ML-r²SCAN gives Na2Mn7VSi7O31 (Cmmm, no. 65) a shear modulus G of 113 GPa.

ML-r²SCAN predicts that Ce3Mg2Ti2Ga4O18 (Cccm) (remark: without LO-TO splitting) has a maximum zone-center phonon frequency (no LO-TO splitting) of 782 1/cm.

ML-HSE06 with spin-orbit coupling where it matters, over all directions predicts that BeAlGeN3 (P21, no. 4) has an effective mass of electrons of 0.4 m0.

ML-r2SCAN with HSE06's shift gives amorphous Si55Ti27Al18 oxide (remark: a learned potential made the glass; this method failed a lab check) a predicted Tauc band gap of 4.6 eV.

ML-r2SCAN+rVV10 predicts that AgTl2PaS4 (P2/m) has an effective mass of electrons of 3 m0.

ML-r2SCAN+U+rVV10 predicts that Rb10Cr3CdBr2Cl19 (P21/c) has a hole effective mass of 19 m0.

ML-r²SCAN gives HfNaN2 (010) (Pbcm, no. 57) a NH3 adsorption energy (r2SCAN) of -1.0 eV.

ML-HSE06, on the structure from r2SCANh predicts that Ba2HgSe2 (Cmcm, no. 63) has a high-frequency dielectric constant (HSE06) of 6.2.

ML-r²SCAN predicts that Y2CuZnAs2O2 (P-4m2) (remark: without LO-TO splitting) has a maximum zone-center phonon frequency (no LO-TO splitting) of 492 1/cm.

ML-r²SCAN predicts that Al12Fe5Co15 (R-3) has a predicted energy gap of 0.0 eV.

ML-r²SCAN predicts that Mn6Sn2CN (P4/mmm, no. 123) has a bulk modulus of 98 GPa.

ML-r²SCAN predicts that an amorphous SiO2–HfO2 dielectric stack incorporating a layer of Al–Lu–O with cation fractions of 50% Al and 50% Lu (remark: a learned potential made the glass; this method failed a lab check; the HfO2 is largely crystalline) has a threshold voltage shift ΔVth of -0.09 V.